Predictions of a model fitted to DFT (not simulated directly).

[ML-r²SCAN] Ca₃MgO₄ (R3̄m), temperature: 300: average LTC at 300 K excluding isotope scattering, from r2SCAN Boltzmann transport calculations = 9 W/m·K